Machine-learning estimates for materials that may not exist (not simulated directly)

ML-DFT-r2SCAN run on IrCa3O5 (P6_3/mcm, #193) finished: absolute value of the spin polarization at EF = 52.2 %
ML-DFT-r2SCAN run on Ga2NiNd (P-4n2, #118), (2 1 1) surface plane finished: directionally averaged tensile surface stress = 1.01 N/m